A fitted model's guesses for materials that may not exist (not simulated directly):

Calculations on non-crystalline Ti–Mg–Ba–Nb–O (21.7 at.% Ti, 11.6 at.% Mg, 1.9 at.% Ba, 2.2 at.% Nb and 62.5 at.% O) with ML-r²SCAN+rVV10 (remark: a learned potential made the glass) yield a gravimetric density of 3.9 g cm⁻³. With ML-r²SCAN+rVV10, we obtain for non-crystalline Al–Si–O–N (19.9 at.% Al, 17.6 at.% Si, 57.5 at.% O and 5 at.% N) (remark: a learned potential made the glass) a gravimetric density of 2.7 g cm⁻³.